These calculated values have been blurred a little, so none is exact

{"formula": "ZB GaAs", "case": "As_Ga-Cu_Ga complex", "xc": "approximate HSE06", "0/-1 charge-state transition energy above the VBM [eV]": 1.08}
{"formula": "4H-SiC", "sg": "P63mc", "case": "nearest-neighbor pair of an extra, interstitial O atom and a S_C substitution", "xc": "approximate HSE06", "pair binding energy at total charge 0 [eV]": 2.12}
{"formula": "β-Ga2O3", "case": "vacancy left by a missing O atom and a single O vacancy on neighbouring sites", "xc": "approximate HSE06", "remark": "v_O–v_O(+4) has rearranged away from the named sites", "ε(+4/+2) referenced to the valence band edge [eV]": 1.92}
{"formula": "monoclinic HfO2", "sg": "P21/c", "case": "complex of Sr on the Hf sublattice and interstitial Cu at nearest-neighbour separation", "xc": "approximate HSE06", "thermodynamic 0/-1 level above the valence band [eV]": 2.8}
{"formula": "α-GaN", "case": "nearest-neighbor pair of the N vacancy and a C atom occupying a Ga site", "xc": "approximate HSE06", "remark": "C_Ga–v_N can rearrange into a lower defect", "binding energy (Fermi level at the valence band's top) [eV]": 1.41}
{"formula": "zinc-blende ZnSe", "case": "complex of substitutional Li on the Zn site and one Li atom in place of a host Zn atom at nearest-neighbour separation", "xc": "approximate HSE06", "pair binding energy at total charge -2 [eV]": -0.72}
{"formula": "cubic BAs", "case": "nearest-neighbour pair of the Si_B substitutional defect and one Si atom in place of a host B atom", "xc": "approximate HSE06", "association energy for Si_B(+1) + Si_B(+1) + 2 e⁻ → Si_B–Si_B(0) [eV]": 0.03}
{"formula": "zinc-blende GaSb", "case": "nearest-neighbor pair of an extra, interstitial hydrogen atom and an antimony vacancy", "xc": "approximate HSE06", "remark": "v_Sb–H_i(-1) can rearrange into a lower defect; v_Sb–H_i(-3) can rearrange into a lower defect; v_Sb–H_i can rearrange into a lower defect; at or just beyond a band edge in HSE06", "-1/-3 thermodynamic level (from VBM) [eV]": 1.1}
{"formula": "α-Al2O3", "case": "Zn replacing an Al atom paired with the Al vacancy", "xc": "approximate HSE06", "remark": "Zn_Al–v_Al(+1) can rearrange into a lower defect; Zn_Al–v_Al can rearrange into a lower defect; the host may rearrange around v_Al(+1); v_Al can rearrange into a lower defect", "association energy for Zn_Al(0) + v_Al(+1) → Zn_Al–v_Al(+1) [eV]": 0.42}
{"formula": "β-Si3N4", "case": "C on Si's site next to O on N's site", "xc": "approximate HSE06", "ε(0/-1) above the valence band maximum [eV]": 3.71}
{"formula": "zinc-blende InP", "sg": "F-43m", "case": "complex of the N-on-P substitution and a vacancy on the In sublattice at nearest-neighbour separation", "xc": "approximate HSE06", "remark": "N_P–v_In(+3) can rearrange into a lower defect; the host may rearrange around N_P–v_In(+3); N_P–v_In can rearrange into a lower defect; v_In(0) can rearrange into a lower defect; the host may rearrange around v_In(0); v_In can rearrange into a lower defect", "binding energy for E_F pinned at the valence band's top [eV]": 1.86}
{"formula": "alpha-quartz SiO2", "sg": "P3221", "case": "Al_Si-S_O pair", "xc": "approximate HSE06", "+2/+1 thermodynamic level (from VBM) [eV]": 1.59}
{"formula": "diamond cubic Si", "sg": "Fd-3m", "case": "In substituting for Si next to interstitial Co", "xc": "approximate HSE06", "binding energy, neutral complex from neutral partners [eV]": 1.62}
{"formula": "HfZrO4", "sg": "Pc", "case": "Al substituting for Zr paired with a V_O vacancy, an ordered alloy", "xc": "approximate HSE06", "pair binding energy (Al_Zr(-1) + v_O(+1) → Al_Zr–v_O(0)) [eV]": 1.21}
{"formula": "anatase TiO2", "case": "+3 state of interstitially diffusing Au", "xc": "approximate r2SCAN", "kinetic barrier to long-range diffusion (in all three dimensions) [eV]": 1.89}
{"formula": "YF3", "case": "Br interstitial, q = -1, orthorhombic", "xc": "approximate HSE06", "hopping barrier for long-range diffusion (within the (1 0 0) plane) [eV]": 1.39}